Task: estimate the ML-DFT-r2SCAN result for Lu3InRh2Au15 (space group P-3, no. 147).
Answer: electronic DOS at the Fermi energy 0.38 per eV per atom

Task: estimate the ML-DFT-r2SCAN result for LaAg5Se4 (space group Immm, no. 71).
Answer: electronic DOS at the Fermi energy 0.009 per eV per atom